Estimates, from a fitted model

For each compound: ML-estimated volume per atom [Å³]; ML-estimated T_m [K]; ML-estimated Debye temperature [K]; ML-estimated bulk modulus [GPa]; ML-estimated linear coefficient of thermal expansion [10⁻⁶/K]
DyBiGe 25.0 1400 216 72 13.1
Cr2W4O11 10.61 2000 490 230 5.4
Ti₀.₆Sn₀.₄O₂ 11.00 1900 664 210 5.9
NaBH₃Si₆F₅ 15.23 630 340 25 21.7
Rb₃Ta₂CuSe₁₂ 29.1 970 149 18 25.6
Cd2GeTe4 32.0 950 166 30 10.0
K₄WO₅ 17.67 1200 276 42 25.2
BaTi₂MoO₇ 12.60 1800 450 110 8.0
K₂BH₄FO₄ 11.20 750 387 30 26.4
MgH₆Ge₅N₈ 11.85 980 425 53 10.7
Sr2YbSbO6 13.71 2400 426 140 8.3
Ag2CdH4(SO5)2 11.33 730 272 44 17.0
rubidium hexabromoplatinate(IV) 31.6 800 124 14 42.4
K₂LiGaAs₁.₃P₀.₇ [Ibam] 24.3 1100 279 30 23.2
CaHfNa₂F₈ 12.87 1100 351 58 18.5
RbCdP₃O₉ 14.82 1200 373 44 12.1
CoH4NF4 9.07 560 384 33 21.9
CsCo(SO₄)F 16.02 980 284 34 17.7
LaCu₂O₄ [C2/c] 12.07 1600 399 140 11.9
Ce₅Tl₃ 31.3 1300 147 44 15.3
Rb₂HfMgSe₄ 30.8 1300 166 23 23.7
As0.95H7Ni2O9P0.05Zn 8.68 900 476 71 15.7
SnP₂H₆O₁₀ 10.07 740 397 33 18.2
K₂Pd₅C₃Cl₄ [P2₁/c] 21.5 770 176 26 25.5
Ca₁₁P₄O₂₄ 12.99 2100 529 110 11.4
ErAs₂Rh 18.45 1700 284 120 12.0
NaGa3Al6 19.02 770 354 61 19.1
Ta11Fe7O38 11.35 2000 492 210 4.8
Sn₃As₄ 24.5 740 237 48 14.3
Cs₄ZnGe₃O₉ 19.48 1200 238 41 17.1
NaCr₂PbF₉ 13.28 1100 333 55 18.7
AlCo₂ 11.69 1600 473 170 12.6